1. Ba2GaNi4Ge2N (space group I4mm): ML-r2SCAN ħω_p 3.41 eV
2. a-Si0.69Mg0.31O1.69: an ML model of a learned potential mass density 2.40 g/cm3
3. Ag2SnSiSe4 (space group I-42m), (110) facet, from the bulk band edges: ML-HSE06 ionization potential (IP) 5.54 eV
4. Ca3Pt3Zn (space group P321), (10-10) surface: ML-r2SCAN γ_surf 1.01 J/m²
5. Sc-terminated aluminium diboride-type ScB2(0001)/CuAu(101) interface: ML-r2SCAN+rVV10 (remark: this method failed a lab check) ideal work of separation 3.60 J/m²
6. Zn4CuAg5 (space group Cc): ML-r2SCAN ħω_p 8.18 eV
7. Re3Zr/Al2O3 stack: ML-r2SCAN (remark: a learned potential made the glass) ideal work of separation with unrelaxed surfaces 2.88 J/m²
8. Y3CoNi8 (space group R-3m): ML-r2SCAN estimated energy band gap 0.00 eV
9. Li2GdSiAs3 (space group C2/m), (001) facet: ML-r2SCAN+rVV10 γ_surf 0.47 J/m²
10. Cr5Se6O2 (space group P-3m1): ML-r2SCAN bulk modulus B0 65 GPa
11. Ag2SF (space group Imma): ML-r2SCAN estimated energy band gap 0.00 eV
12. ErSi on a H-terminated diamond(001) substrate: ML-r2SCAN γ_int 1.54 J/m²